Properties predicted by machine learning for materials that may not exist (not calculations):

According to ML-HSE06, the As6BaHf4O24(10-14) surface in R-3 (from the bulk band edges) has an ionization potential of 8.60 eV.
According to ML-r2SCAN+U, the AgFe2O12Se3(100) surface in P-1 (from the bulk band edges) has an ionization potential of 8.10 eV.
According to ML-r2SCAN+rVV10, the C13H16S5(10-2) surface in P2_1 (from the bulk band edges) has an ionization potential of 4.78 eV.
According to ML-HSE06, the B2EuK2LiO6(001) surface in P2_1/c (from the bulk band edges) has an ionization potential of 5.32 eV.